Approximate values from a learned model for real and hypothetical materials (not calculations).

We ran an ML model of a dielectric-dependent hybrid+SOC on SrZr₀.₅Hf₀.₅O₃/SrSnO₃ on NaSbO₃(001) (remark: this method failed a lab check) and found that its electron barrier from the first layer into the second is -1.61 eV.